Estimates, from a fitted model

Columns: ML-estimated band gap [electronvolts]; ML-estimated melting point [K]
Rb2PbBr3Cl3 is 2.35 670
Ni0.2P0.8 is 0.40 1200
Cd0.81Zn0.19Se is 1.81 1500
Tb2Mg3Si6O18 is 7.64 1800
Cu4.95Mg0.05V2O10 is 1.99 1300
Ba5Cd(In2Se5)3 is 2.17 1200
Dy3Al0.5SiS6.99O0.01 is 2.59 1600
Al0.25Fe1.75O3 is 2.26 1700
strontium orthogermanate is 5.08 2100
Cs3Nb9WTe3O32 is 3.23 1400
Ce2S0.77O2.23 is 2.31 2400
Pb0.6Fe0.4O (space group Pbcm) is 1.71 1200
NaNb0.86Ta0.14O3 is 3.44 1500
Bi0.25Sb0.75I3 is 1.86 550
Ni3WO6 (space group R-3) is 2.79 1900
HfS0.89Se1.11 is 1.49 1700
HgBr0.9Cl0.1 is 2.66 510
InSnSbTe4 (space group P2_1) is 0.46 800
EuNi3Co4O12 is 0.25 1500
Pr0.02Nd0.98Mn2O5 is 1.56 1900
Pb0.25Mg0.75SbO2I is 2.86 1100
Ba4Y2Si3Hg3Se16 is 2.34 1300
La3NiGaTe7 (space group P6_3) is 0.55 1400
Cd3S2I4Cl6 is 2.85 570